Values estimated by a neural network (not simulated directly):

ML-r2SCAN predicts that $\mathrm{V_{Rh}}$[0] in ThRh$_2$Cd (Fm-3m, no. 225) (at the Rh-rich extreme) has a defect formation energy of 0.98 eV.

ML-r²SCAN+rVV10 gives $\mathrm{V_{In}}$[0] in In$_9$Sn$_2$Te$_2$P$_3$S$_3$ (P-1, no. 2) (at the In-rich extreme) a defect formation energy of 1.50 eV.

ML-r2SCAN gives $\mathrm{V_{O}}$[0] in CaZrO$_4$ (P-1, no. 2) (at the O-rich extreme) a defect formation energy of 1.02 eV.

ML-r²SCAN+rVV10 predicts that a neutral Te vacancy in RbBa2SbTe (P4/nmm) (Te-rich) has a defect formation energy of 4.40 eV.

ML-r2SCAN gives $\mathrm{V_{Ca}}$[0] in Ca$_3$InP$_3$ (Pnma, no. 62) (at the Ca-rich extreme) a defect formation energy of 4.42 eV.

ML-r2SCAN predicts that $\mathrm{V_{S}}$[0] in Ra$_4$AuAsS$_3$ (P4/nmm, no. 129) (at the S-rich extreme) has a defect formation energy of 4.50 eV.

ML-r2SCAN gives $\mathrm{V_{Si}}$[0] in YSiS (C2/m, no. 12) (at the Si-rich extreme) a defect formation energy of 0.97 eV.

ML-r2SCAN predicts that a neutral K vacancy in KBe5C2N5O7 (P1) (K-rich) has a defect formation energy of 4.45 eV.

ML-r2SCAN gives a neutral Ta vacancy in Ta4BAs (P4/mcc) (Ta-rich) a defect formation energy of 2.68 eV.

ML-r2SCAN gives $\mathrm{V_{Mo}}$[0] in HgMoO$_4$ (C2/c, no. 15) (at the Mo-rich extreme) a defect formation energy of 11.68 eV.

ML-r2SCAN gives $\mathrm{V_{O}}$[0] in YBe$_2$O$_4$ (C2/c, no. 15) (at the O-rich extreme) a defect formation energy of 0.79 eV.

ML-r2SCAN predicts that a neutral O vacancy in Co2SnO3 (C2/m) (O-rich) has a defect formation energy of 3.69 eV.

ML-r2SCAN gives $\mathrm{V_{O}}$[0] in GaMoO$_4$ (P-1, no. 2) (at the O-rich extreme) a defect formation energy of 4.36 eV.

ML-r2SCAN predicts that $\mathrm{V_{Sr}}$[0] in Au$_2$SrSb$_2$ (I4/mmm, no. 139) (at the Sr-rich extreme) has a defect formation energy of 3.04 eV.

ML-r²SCAN+U gives a neutral O vacancy in AsCrO2 (F-43m) (O-rich) a defect formation energy of 3.62 eV.

ML-r2SCAN predicts that $\mathrm{V_{O}}$[0] in TiGe$_2$O$_6$ (C2/c, no. 15) (at the O-rich extreme) has a defect formation energy of 3.18 eV.